Estimates, from a fitted model

# ML-estimated mean atomic volume [Å³]; ML-estimated linear coefficient of thermal expansion [10⁻⁶/K]
Ba$_3$Er$_2$B$_4$O$_{12}$ 13.40 10.9
K3Cr3Si2O13 14.66 18.0
C$_{12}$H$_3$Sr$_{0.02}$B$_{0.98}$O$_{12}$Ru$_4$ 15.35 15.4
KSbAs2Se6 28.0 21.9
YPH$_9$C$_3$F$_3$ 10.71 25.7
KZnV$_2$H$_5$O$_9$ 11.19 18.2
SrGa$_3$Co$_2$Sn$_9$P$_{17}$ 21.4 11.1
triclinic C$_9$H$_7$I$_2$Cr (P$\bar{1}$) 14.08 26.2